Estimated by a model fitted to DFT

I4/mmm TiH2(101) on P6/mmm ScB2(0001) / ML-estimated r²SCAN+rVV10 / interfacial work of separation 5.45 J m-2
copper(110) (Fm-3m) with a V3Sb(110) (Pm-3n) overlayer / ML-estimated r²SCAN+rVV10 / interfacial work of separation 4.16 J m-2